Estimates for ideal, clean interfaces

Compound & Method & Work of separation [J/m²] \\
\hline
trigonal Mg3Sb2(10-11)/hexagonal SrAgP(10-10) interface & estimated r2SCAN+rVV10 & 0.91 \\
P21/m NbSe3(001) on Fm-3m Pd(100) & estimated r2SCAN+rVV10 & 1.95 \\
Fm-3m Ag(100) on Fm-3m Co2FeAl(110) & estimated r2SCAN+rVV10 & 2.76 \\
orthorhombic BaZnF4(010)/tetragonal MnO2(100) interface & estimated r2SCAN+rVV10 & 0.91 \\